Estimated by a model fitted to DFT

Calculations on a defect pair of a phosphorus atom occupying a silicon lattice site and a tungsten atom occupying a silicon lattice site in 4H-SiC with ML-predicted HSE06 yield a pair binding energy for neutral pair from neutral constituents (isolated defects minus complex) of 0.83 eV.
With estimated HSE06, we obtain for a defect pair of a calcium atom occupying a hafnium lattice site and a scandium atom occupying a hafnium lattice site in ferroelectric orthorhombic HfO2 a pair binding energy for Fermi level at the host's own trapped hole's level (isolated defects minus complex) of 0.55 eV.